Surrogate-model predictions

the MoS2(0001) (P6_3/mmc)/SrGa4O7(001) (C2/c) interface was studied in surrogate r2SCAN+rVV10, where its work of separation equals 0.3 J/m².
the PrB6(111) (Pm-3m)/Ti3AlC2(0001) (P6_3/mmc) interface was studied in surrogate r2SCAN+rVV10, where its work of separation equals 3.7 J/m².
the TiO2(100) (P4_2/mnm)/RbPrSe2(10-14) (R-3m) interface was studied in surrogate r2SCAN+rVV10, where its work of separation equals 0.7 J/m².
Within surrogate r2SCAN+rVV10, the YB12(111) (Fm-3m)/Cu3Al(100) (Pmmn) interface is found to have a work of separation of 3.9 J/m².
Within surrogate r2SCAN+rVV10, the CaAg(001) (Cmcm)/V3Ge(110) (Pm-3n) interface is found to have a work of separation of 2.3 J/m².
the LaPt2(111) (Fd-3m)/Cu3Au(111) (Pm-3m) interface was studied in surrogate r2SCAN+rVV10, where its work of separation equals 3 J/m².
Within surrogate r2SCAN+rVV10, I41/amd Sn(110) on P-3m1 Ta2C(01-11) is found to have a work of separation of 2.3 J/m².
the Ni(110) (Fm-3m)/AlAs(110) (F-43m) interface was studied in surrogate r2SCAN+rVV10 (remark: this method failed a lab check: work of separation), where its work of separation equals 2.6 J/m².
the Cr3C(011) (Pnma)/ZnS(100) (F-43m) interface was studied in surrogate r2SCAN+rVV10 (remark: this method failed a lab check: work of separation), where its work of separation equals 2.3 J/m².
Within surrogate r2SCAN+rVV10, the PtIn2(111) (Fm-3m)/CoSi2(111) (Fm-3m) interface is found to have a work of separation of 1.8 J/m².
Within surrogate r2SCAN+rVV10, the ZnTiO3(0001) (R-3)/RbSmSe2(0001) (R-3m) interface is found to have a work of separation of 0.5 J/m².
Within surrogate r2SCAN+rVV10, Fm-3m Cu(100) on Fddd TiGe2(001) is found to have a work of separation of 2.9 J/m².
the Au(110) (Fm-3m)/MgO(100) (Fm-3m) interface was studied in surrogate r2SCAN+rVV10 (remark: this method failed a lab check: work of separation), where its work of separation equals 0.8 J/m².
Within surrogate r2SCAN+rVV10, the Nb3S4(10-10) (P6_3/m)/ScAlN2(110) (Pmc2_1) [wurtzite (10-10)] interface (remark: this method failed a lab check: work of separation) is found to have a work of separation of 2 J/m².
Within surrogate r2SCAN+rVV10, P63/mmc TaS2(0001) on I4/m Ba2CaWO6(101) (remark: this method failed a lab check: work of separation) is found to have a work of separation of 0.7 J/m².
the C49-type TiSi2(010)–Cu(001) interface was studied in surrogate r2SCAN+rVV10 (remark: this method has passed no lab check, and failed one on pairs that react), where its work of separation equals 3.1 J/m².
P21/m TaS3(10-2) on P2/c ZnWO4(010) was studied in surrogate r2SCAN+rVV10 (remark: this method failed a lab check: work of separation), where its work of separation equals 0.3 J/m².
Within surrogate r2SCAN+rVV10, Fd-3m NdMg2(111) on Cmcm DyCl3(001) (remark: this method failed a lab check: work of separation) is found to have a work of separation of 1.2 J/m².
Within surrogate r2SCAN+rVV10, F-43m AgI(100) on Pnma BiF3(010) is found to have a work of separation of 0.2 J/m².
Within surrogate r2SCAN+rVV10, the In(101) (I4/mmm)/NdS2(100) (P2_1/c) interface (remark: this method failed a lab check: work of separation) is found to have a work of separation of 0.7 J/m².
the Ba2NF(10-14) (R-3m)/Cu3NbS4(100) (P-43m) interface was studied in surrogate r2SCAN+rVV10, where its work of separation equals 1.4 J/m².
Within surrogate r2SCAN+rVV10, the rutile-type TiO2(100)–Al3Sc(111) interface (remark: this method failed a lab check: a work of adhesion's change between two substrates) is found to have a work of separation of 1.2 J/m².
Within surrogate r2SCAN+rVV10, the Ag3Sn(001) (Pmmn)/SnSe2(0001) (P-3m1) interface (remark: this method failed a lab check: work of separation) is found to have a work of separation of 0.5 J/m².
Fm-3m Ag(111) on Pnma IrGe(011) was studied in surrogate r2SCAN+rVV10, where its work of separation equals 2 J/m².